Estimated by a model fitted to DFT

We ran ML-HSE06 on B on Hf's site next to a vacancy of O in monoclinic HfO2 (space group P21/c) and found that its binding energy (positive if they attract) (B_Hf(-1) + v_O(+1) → B_Hf–v_O(0)) is 1.13 eV.

We ran ML-HSE06 on Al on C's site next to P on Si's site in 4H-SiC and found that its stabilization energy of the pair in Al_C(+1) + P_Si(+1) → Al_C–P_Si(+2) is 0.46 eV.

When an interstitial Be atom as a nearest neighbour of interstitial Be in wurtzite GaN is calculated with ML-predicted HSE06, the complex binding energy with E_F at the conduction band's bottom is -0.05 eV.

When Cl on O's site next to interstitial C in theta-Al2O3 (space group C2/m) is calculated with ML-predicted HSE06 (remark: shallow levels aren't counted), the depth of the +3/+2 level below the CBM is 5.25 eV.